- Rb₃BS₄ (110) surface [#14]: ML-r2SCAN ionization energy 3.72 eV
- LiY₂AgSe₄ (010) surface [#26]: ML-r2SCAN ionization energy 5.78 eV
- Sc₂Pd₂O₇ (100) surface [#227]: ML-r2SCAN+rVV10 ionization energy 5.88 eV
- CsAlSe₃ (110) surface [#14]: ML-r2SCAN+rVV10 ionization energy 4.42 eV
- Rb₂SnSb₂Te₆ (0001) surface [#147]: ML-r2SCAN ionization energy 3.54 eV
- BeIn₂SiS₄ (100) surface [#13]: ML-r2SCAN ionization energy 5.27 eV
- BaSiS₃ (011) surface [#62]: ML-r2SCAN ionization energy 5.29 eV
- BaMn₂O₄ (001) surface [#11]: ML-r2SCAN+rVV10 ionization energy 1.72 eV
- CuCd₂GaS₄ (120) surface [#31]: ML-r2SCAN ionization energy 5.36 eV
- C₁₂H₁₁N₃O₂ (101) surface [#2]: ML-r2SCAN+rVV10 ionization energy 5.52 eV
- MgGa₂SnAs₄ (102) surface [#121]: ML-r2SCAN ionization energy 5.22 eV
- NaAcTeSe [R3m], (11-20) surface: ML-r2SCAN+rVV10 ionization energy 4.74 eV
- NaInSeS (011̄5) surface [#160]: ML-r2SCAN+rVV10 ionization energy 5.29 eV
- RbAuO₂ (010) surface [#47]: ML-r2SCAN ionization energy 2.46 eV
- BP [R-3m], (0001) surface: ML-r2SCAN ionization energy 5.51 eV
- ZnHfO₃ (0001) surface [#148]: ML-r2SCAN ionization energy 6.75 eV
- CsPaTeO₆ (123) surface [#74]: ML-r2SCAN ionization energy 5.33 eV
- La21In8Ga3Se48 [Imma], (031) surface: ML-r2SCAN ionization energy 5.23 eV
- Zn₅SeO₄ (120) surface [#82]: ML-r2SCAN ionization energy 6.01 eV
- BaSi2Te5 [Fd-3m], (100) surface: ML-r2SCAN+rVV10 ionization energy 5.25 eV
- Ca₃Ge₂S₇ (100) surface [#63]: ML-r2SCAN ionization energy 5.76 eV
- Bi₂NiMnO₆ (21̄1̄3) surface [#146]: ML-r2SCAN ionization energy 5.37 eV
- Ge2TeS [R-3m], (10-14) surface: ML-r2SCAN ionization energy 4.32 eV
- NiGa₂GeO₆ (101̄0) surface [#164]: ML-r2SCAN+U ionization energy 6.49 eV